Within ML-r²SCAN, tetragonal Sc5Zn4Ga in P4/mmm, tetragonal is found to have a reflectance (633 nm) of 53 %.